# Neural-network predictions for possibly hypothetical materials

[ML-r2SCAN with HSE06's shift] non-crystalline Ge–Zr–O (17 at.% Ge, 16.3 at.% Zr and 66.7 at.% O) (remark: a learned potential made the glass; this method failed a lab check): estimated optical gap E_opt from Tauc extrapolation = 5.15 eV
[ML-r²SCAN] La-Rh-Sn-Mg compound La2Rh4SnMg3 (P-4m2): modulus of elasticity in shear = 24.1 GPa
[ML-HSE] SnS (tin sulfide) (Pnma), scandium substitutional on tin (ScSn) (remark: further charges may be stable): (0/1-) CTL above the VBM = 1.22 eV
[ML-r²SCAN] W11Mo5 (Pm): modulus of elasticity in shear = 151 GPa
[ML-r2SCAN+rVV10] Fe(110) on Ti-ended Ti3SiC2(0001) (312 MAX structure) (remark: this method failed a lab check): work of interfacial separation per unit area = 4.79 J/m^2
[ML-r²SCAN] W3Ga/amorphous Al2O3 (remark: a learned potential made the glass): rigid work of separation = 1.19 J/m^2
[ML-r²SCAN] CrWCo3RhSi2 (Pmm2): compression modulus = 252 GPa
[ML-r²SCAN] LiRu7C (Imm2), (010) surface: WF = 2.34 eV
[ML-GW (G₀W₀@r2SCAN)] CuInHfS3 (copper indium hafnium sulfide) (Cmcm): estimated band-gap energy = 1.33 eV
[ML-r²SCAN] Sr6Y2Ge5Te8 (C2/m): high-frequency dielectric constant = 9.0
[ML-r2SCAN+rVV10 with HSE06 band edges] monolayer MoSSe (S side down) on As(0001) (remark: this method failed a lab check): electron injection barrier = 0.17 eV
[ML-r²SCAN] Mn3Ru4Ga (P2/m): estimated band-gap energy = 0.00 eV